Estimated by a model fitted to DFT

monoclinic HfO2 (P2_1/c, No. 14), arsenic substituting for hafnium next to barium substituting for hafnium by surrogate HSE06 hybrid DFT => binding energy (positive if they attract) (Fermi level at the conduction band's bottom) -0.71 eV
WC-type TaN, strontium–vacancy pair moving on the tantalum sublattice by ML-predicted r2SCAN meta-GGA => migration barrier 4.09 eV
hexagonal GeO2, boron substituting for germanium next to tin substituting for germanium by ML-HSE06 hybrid DFT (remark: shallow levels aren't counted) => transition level above valence band (+1/0) 0.72 eV
wurtzite GaN (P6_3mc, No. 186), fluorine substituting for nitrogen next to the gallium self-interstitial by ML-estimated HSE06 hybrid DFT => binding energy (positive if they attract) (F_N(0) + Ga_i(+1) + 2 e⁻ → F_N–Ga_i(-1)) 2.03 eV
zinc-blende ZnSe (F-43m, No. 216), yttrium substituting for zinc next to cobalt at an interstitial site by surrogate HSE06 hybrid DFT => binding energy (positive if they attract) (Fermi level at mid-gap) -0.28 eV
cubic BAs (F-43m, No. 216), niobium substituting for boron next to oxygen at an interstitial site by ML-predicted HSE06 hybrid DFT (remark: shallow levels aren't counted) => transition level above valence band (+2/+1) 0.53 eV
monoclinic ZrO2 (P21/c), Cl on O's site next to S on O's site by ML-predicted HSE06 hybrid DFT (remark: shallow levels aren't counted) => transition level below conduction band (+1/0) 0.39 eV
wurtzite AlN, chlorine substituting for nitrogen next to iron substituting for aluminum by ML-HSE06 hybrid DFT => binding energy (positive if they attract) (Cl_N(0) + Fe_Al(-1) → Cl_N–Fe_Al(-1)) 1.07 eV